{"compound": "amorphous 38.6Al2O3·42.5SiO2·9.4Ta2O5·9.4B2O3", "method": "ML-r2SCAN+rVV10", "remark": "a learned potential made the glass", "avg. CN of cations": 4.26}
{"compound": "a-La0.29Si0.26B0.24Al0.21O0.652N0.652", "method": "ML-r2SCAN+rVV10", "remark": "a learned potential made the glass", "avg. CN of cations": 4.60}
{"compound": "a-Si0.44Hf0.33Al0.23O0.754N0.754", "method": "ML-r2SCAN+rVV10", "remark": "a learned potential made the glass", "avg. CN of cations": 4.69}
{"compound": "a-Si0.74Zr0.26O1.607N0.262", "method": "ML-r2SCAN+rVV10", "remark": "a learned potential made the glass", "avg. CN of cations": 4.40}